| compound | theory | remark | ΦBn [eV] |
|---|---|---|---|
| Fm-3m Au(110) on R-3m RbLuSe2(11-20), fit 2 | ML-r²SCAN+rVV10 with HSE06 band edges | this method failed a lab check | 1.21 |
| La2Zr2O7(110) [Fd-3m] contacted by Zn(0001) [P6_3/mmc] | ML-r²SCAN+rVV10 with HSE06 band edges | this method failed a lab check | 1.77 |